# Output of a DFT surrogate for known or invented materials (not calculations)

With ML-r2SCAN, we obtain for Al2 In2 La1 N6 Pr1 [Cmc2₁] (remark: 4f levels left out) a predicted VBM–CBM gap of 1.9 eV. Calculations on LiAg₅B₁₂ (lithium silver boride) [P6/mmm] with ML-r2SCAN yield a predicted VBM–CBM gap of 0.0 eV. With ML-r2SCAN, we obtain for Sr2Sc2Te5 [Pnma] a predicted VBM–CBM gap of 1.0 eV. With ML-r2SCAN, we obtain for the Nb-Pt-Au-Zn compound NbPtAuZn [P4mm] a predicted VBM–CBM gap of 0.0 eV. Calculations on Ga2 Nb2 O12 Pb1 Sr1 Ti1 [I4mm] with ML-r2SCAN+rVV10 yield a predicted VBM–CBM gap of 2.5 eV. With ML-r2SCAN+rVV10, we obtain for K1 Rb1 S1 Se2 V1 [C2/m] a predicted VBM–CBM gap of 0.8 eV. Calculations on Sr2HgTe3 [Cc] with ML-r2SCAN+rVV10 yield a predicted VBM–CBM gap of 1.4 eV. Calculations on Ag1 As1 O6 Sc2 [C2/c] with ML-r2SCAN+rVV10 yield a predicted VBM–CBM gap of 2.6 eV. With ML-r2SCAN+rVV10, we obtain for Ge9 O5 Si3 Te10 [Cm] a predicted VBM–CBM gap of 0.6 eV. Calculations on As2 Pt3 [P2₁/m] with ML-r2SCAN yield a predicted VBM–CBM gap of 0.0 eV. Calculations on B1 Ca6 Ga10 Ge4 Hg4 [Pmma] with ML-r2SCAN yield a predicted VBM–CBM gap of 0.0 eV. With ML-r2SCAN, we obtain for the Sc-Ag-Y compound Sc₃Ag₄Y₄ [Immm] a predicted VBM–CBM gap of 0.0 eV.